# ML estimates for known or invented materials

With ML-DFT (PBEsol), we obtain for LiTiB4 [Immm] an electrical resistivity at 300 K of 9 μΩ cm. Calculations on the (001) surface of KSr2CuHg3F13 [P4/nmm] (from the bulk band edges) with ML-DFT (r2SCAN) yield a VBM depth below vacuum of 6.1 eV. Calculations on one calcium and one tin atom with their lattice sites swapped in Sn14Y2Ca7O38 [P2_1/m] (charge: 0) with ML-DFT (r2SCAN) yield an energy cost of swapping two nearby atoms of 1.8 eV. With ML-DFT (r2SCAN), we obtain for In2Na2SiS6 [Cc] an electron band mass of 0.4 m₀. Calculations on the crystalline Ag3Nb/a-Al2O3 interface, interfacial oxygen 7 nm⁻² with ML-DFT (r2SCAN) (remark: a learned potential made the glass) yield a W_sep (unrelaxed) of 2.8 J m-2. With ML-r²SCAN with HSE06 band edges, we obtain for Ir2Si on ZnO(000-1) (remark: this method failed a lab check) an electron barrier height of 0.1 eV. Calculations on InAs3N4 [R3m] (at 300 K) with ML-DFT (r2SCAN) yield a lattice thermal conductivity κ_l in the absence of isotopic disorder of 8 W/m-K. With ML-r²SCAN+rVV10, we obtain for Tl2Te4O9 [P1] a formation energy of -1.1 eV atom⁻¹. Calculations on the W(111)/single-layer PtTe2 junction with ML-r²SCAN+rVV10 yield a W_ad (unrelaxed) of 2.9 J m-2. Calculations on Nd7Mo7O30 [R-3] with ML-r²SCAN+U yield a formation energy of -2.8 eV atom⁻¹. With ML-r²SCAN+U, we obtain for Al2TiSnO6(10-11) [R3] a surface energy γ of 1.0 J m-2. Calculations on NpSc2Cs2S6 [C2/m] with ML-evGW0 yield an estimated energy band gap of 3.0 eV.